The following values are all machine-learning estimates of the named functional's results, rather than calculations or measurements. Some random noise has been added.

The ML-HSE06 number for the trapping energy (energy released when the neutral cluster binds one more neutral interstitial) of an interstitial Na atom held at a monovacancy with one C substituted in its first shell in Si (Fd-3m) is 3.59 eV.
The ML-HSE06 number for the pairwise binding energy of Br occupying one Ge site as a nearest neighbour of substitutional Nb in germanium (remark: all defects neutral) is 1.94 eV.
Next is Zn at an interstitial site attached to a vacancy whose nearest neighbours include two P in germanium (remark: all defects neutral), where ML-HSE06 puts the interstitial trapping energy at about 4.3 eV.
The ML-HSE06 prediction for the binding energy of substitutional Sc on the Si site adjacent to a single Pt interstitial in SiGe, ordered as zinc blende (the real alloy is random) (remark: all defects neutral) is 2.51 eV.
